To the reader: each result here is what a machine-learned model estimates the named functional would give, not a calculation or measurement. Some random noise has been added.

The entry for Te substituting for Si at the junction of vanadium digermanide and silicon(100) (remark: an idealized interface) records the ML-estimated DFT-r2SCAN segregation energy per dopant atom as about -1.99 eV.
The predicted impurity-modified work of separation for the tungsten(110)/tugarinovite-type tungsten dioxide (111) interface after the addition of 5.5 atoms of Ti per square nanometre (remark: not checked against measurements), using ML-estimated DFT-r2SCAN, is 2.5 J/m².
Using ML-estimated DFT-HSE06, we find that the binding energy Eb (energy cost of separating the pair) for neutral pair from neutral constituents for antimony on the germanium site complexed with an interstitial ruthenium atom in zinc blende Si0.5Ge0.5 (chemically ordered alloy) is about -0.08 eV.
We consider the C-on-Si substitution in the interfacial region of tantalum carbide/SiGe(110) (remark: an idealized interface), for which the ML-estimated DFT-r2SCAN energy of segregation (dopant at the optimal interface site minus dopant in the semiconductor) is -2.1 eV.
Checked the ML-estimated DFT-r2SCAN energy of segregation (dopant at the optimal interface site minus dopant in the semiconductor) for the zirconium monosilicide (FeB type)/germanium(110) interface with the Co_i defect (remark: an idealized interface) and got about -2.58 eV.
What does ML-estimated DFT-r2SCAN give for the relaxed adhesion energy (work per area to split the interface, minimized over which surface keeps the impurity) of X1 oxyorthosilicate-type lanthanum oxyorthosilicate (100) coated with lead(111), with F at a dose of 1.3e15 cm^-2 at the boundary (remark: not checked against measurements)? 1.0 J/m².
Estimated interfacial segregation energy for Al at an interstitial site placed at the Ti<sub>2</sub>Pd<sub>3</sub>-on-SiGe(100) interface (remark: an idealized interface) (ML-estimated DFT-r2SCAN): -2.60 eV.
We consider interstitial Mn next to interstitial Zr in HfSiO4 (I41/amd), for which the ML-estimated DFT-HSE06 binding energy (positive if they attract) (between neutral defects) is about 1.0 eV.
At the ML-estimated DFT-HSE06 level, the binding energy (positive if they attract) (between neutral defects) for the complex formed by an interstitial H atom and an interstitial N atom in monoclinic IGZO (P2/m, No. 10, an ordered alloy) is 3.03 eV.
[ML-estimated DFT-HSE06] The trap binding energy (last interstitial only, all species neutral, positive if trapped) for a complex of one vacancy and four C on adjoining lattice sites in α-Ge with an extra Ag atom between lattice sites attached is about 3.6 eV.
If ML-estimated r2SCAN+rVV10 is used for lead(001) on C40-type tantalum disilicide (11-21) with 1.40 ML of Cl between them (remark: this method has passed no lab check, and failed one on pairs that react), the resulting relaxed adhesion energy (work per area to split the interface, minimized over which surface keeps the impurity) is 0.9 J/m².
Question: For substitutional Bi on the Si site at the junction of a-Hf<sub>0.7</sub>Ga<sub>0.3</sub>O<sub>1.85</sub> and SiGe<sub>3</sub>(001) (remark: an idealized interface; a learned potential made the glass), what is the interface segregation energy (referenced to the dopant inside the semiconductor, negative if the best interface site attracts it) in ML-estimated DFT-r2SCAN? Answer: 0.03 eV.
Evaluating the pair binding energy for neutral pair from neutral constituents (positive if bound) for the (Ni_i + Sn_Si) complex in zircon-type hafnium orthosilicate with ML-estimated DFT-HSE06 gives about 1.22 eV.
Applied to the interface between antimony(0001) and Fe2P-type palladium silicide (11-21) containing F at 1.43 monolayer coverage (remark: this method has passed no lab check, and failed one on pairs that react), ML-estimated r2SCAN+rVV10 gives the interfacial work of separation (both surfaces relaxed, impurity retained by the one that binds it more strongly) as about 0.5 J/m².
